Estimates, from a fitted model

For each compound: ML-estimated average atomic volume [Å³]; ML-estimated Debye temperature [K]; ML-estimated melting temperature [K]
MgVSeO5F: 12.79, 408, 1000
Na2PdF6: 12.99, 304, 790
Zn17Co2: 14.11, 327, 910
Na2ZnTe2: 29.2, 175, 1000
Ho6OsBi2: 26.9, 188, 1800
RuBi2: 23.9, 198, 1000
Ba2Pr0.6Ce0.4Rb3O6.92: 20.0, 262, 1400
SrMn3Nb2SeF13: 14.43, 316, 1200
BaCuB2Se0.04O4.96: 12.93, 336, 1400
GaO6PSb: 12.30, 428, 1300
Be2Ga2Se2S3: 19.19, 317, 1400
La10C5Br4: 24.8, 241, 1700
PAgBr2O6: 15.31, 210, 530
Nd2Zn5Ge: 19.73, 310, 1400
Er3Ag3Sb8Se6S12: 24.1, 208, 1000
Mn0.88Ni2Co0.01Sb: 13.72, 229, 1300
Ag12HNF10: 14.87, 162, 760
Cs2NaH10ClO10: 12.43, 250, 520
Cr4MnS6O: 16.84, 360, 1600
Sm3SiSb5: 26.4, 232, 1600
Pr3TiBi5: 28.4, 172, 1500
CeOsS: 20.0, 229, 2100
V12NiFe3: 13.02, 494, 1600
TaNO4: 13.65, 284, 950
K2OsPO5: 14.88, 299, 1100
As3Au3F22: 14.81, 165, 360
LiZnPH4O7: 9.50, 423, 770
KV2GaSbHO9: 13.12, 395, 1300
Dy2Ga: 25.7, 231, 1500
Mn3N: 10.94, 484, 1600
SrMgBiF: 24.5, 250, 1400
Zn3PtN: 13.42, 268, 1200